| formula | method | remark | elastic modulus [GPa] |
|---|---|---|---|
| amorphous Co82Y4B14 | ML-r²SCAN | a learned potential made the glass; the modulus is about 15% above a fully relaxed glass's | 152 |
| a-S38Ta8Te54 | ML-r2SCAN+rVV10 | a learned potential made the glass | 20 |
| amorphous B47Ga21In20Ir12 oxide | ML-r2SCAN+rVV10 | a learned potential made the glass | 74 |
| a-Si0.51Zr0.49OxNy (N/(N+O) = 0.5) | ML-r2SCAN+rVV10 | a learned potential made the glass | 144 |
| a-Si0.59La0.32Ti0.09O1.84 | ML-r2SCAN+rVV10 | a learned potential made the glass | 73 |
| a-Si0.49Mg0.36Al0.08La0.07OxNy (N/(N+O) = 0.2) | ML-r2SCAN+rVV10 | a learned potential made the glass | 116 |
| a-Al0.53P0.38Si0.09O1.925 | ML-r2SCAN+rVV10 | a learned potential made the glass | 80 |
| amorphous Zr37S30Ti18Ta15 oxide | ML-r2SCAN+rVV10 | a learned potential made the glass | 79 |
| a-Al0.83Zr0.17OxNy (N/(N+O) = 0.77) | ML-r2SCAN+rVV10 | a learned potential made the glass | 200 |
| a-C–H (64 at.% C and 36 at.% H, 1.777 g/cc) | ML-r2SCAN+rVV10 | a learned potential made the glass | 114 |
| amorphous B15Co11Fe62Si12 alloy | ML-r²SCAN | a learned potential made the glass; the modulus is about 15% above a fully relaxed glass's | 171 |
| a-Zr0.61Ti0.31Ta0.08O2.04 | ML-r2SCAN+rVV10 | a learned potential made the glass | 132 |
| a-Ti0.43Ba0.26Zr0.22Nb0.09O1.785 | ML-r2SCAN+rVV10 | a learned potential made the glass | 82 |
| a-Ge2Si10Te88 | ML-r2SCAN+rVV10 | a learned potential made the glass | 18 |
| amorphous In48Sn41Si9Hf2 oxide | ML-r2SCAN+rVV10 | a learned potential made the glass | 112 |
| a-Hf0.72Y0.28OxNy (N/(N+O) = 0.41) | ML-r2SCAN+rVV10 | a learned potential made the glass | 143 |
| amorphous Fe89La11 alloy | ML-r²SCAN | a learned potential made the glass; the modulus is about 15% above a fully relaxed glass's | 97 |
| a-Ta0.61Sr0.24Bi0.15OxNy (N/(N+O) = 0.46) | ML-r2SCAN+rVV10 | a learned potential made the glass | 89 |
| amorphous Nb61Sc16Al14Bi9 oxide | ML-r2SCAN+rVV10 | a learned potential made the glass | 84 |
| a-Sb28Se33Te39 | ML-r2SCAN+rVV10 | a learned potential made the glass | 20 |
| a-B26C23Ti51 (1.981 g/cc) | ML-r2SCAN+rVV10 | a learned potential made the glass | 195 |
| a-Ge6In13Sb45Se36 | ML-r2SCAN+rVV10 | a learned potential made the glass | 31 |
| amorphous Si59Sb9Te32 | ML-r2SCAN+rVV10 | a learned potential made the glass | 43 |
| a-Ge0.64Zn0.22Sn0.14O1.78 | ML-r2SCAN+rVV10 | a learned potential made the glass | 71 |